Values estimated by a neural network for possibly hypothetical materials (not calculations):

Compound  Symmetry  System  Method  Migration barrier Em [eV]
trigonal Sn2GeO6  P321, No. 150  oxygen vacancy (V_O) diffusion, ion charge: -2, path: the easiest  ML-r²SCAN on a learned potential's paths  1.25
monoclinic Hg2ZnLi2GeS6  Cc, No. 9  zinc hopping between interstitial positions, ion charge: 2, path: the easiest  ML-r²SCAN+rVV10 on a learned potential's paths  0.58
La5Sc3Al2O15  P21  La migration by the vacancy mechanism, charge: 3, path: the easiest  ML-r²SCAN on a learned potential's paths  2.96
NiB2  P6/mmm  B migration by the interstitial mechanism, path: the easiest  ML-r²SCAN on a learned potential's paths  0.70
cubic SnPtTi  F-43m, No. 216  titanium hopping between interstitial positions, path: the easiest  ML-r²SCAN on a learned potential's paths  1.73
orthorhombic BiLaO3  Pnma, No. 62  oxygen vacancy (V_O) diffusion, ion charge: -2, path: the easiest  ML-r²SCAN on a learned potential's paths  0.54
Ac2O3  Pnma  Ac migration by the vacancy mechanism, charge: 1, path: the easiest  ML-HSE06 on a learned potential's paths  1.73
tetragonal CaCl2F8  P4/mcc, No. 124  chlorine vacancy (V_Cl) diffusion, ion charge: 2, path: the easiest  ML-HSE06 on a learned potential's paths  1.05